Estimated by a model fitted to DFT

We ran surrogate r2SCAN+rVV10 on cubic Nb3Au(110) deposited on orthorhombic Cu2GeTe3(010) and found that its work of separation is 2.77 J/m².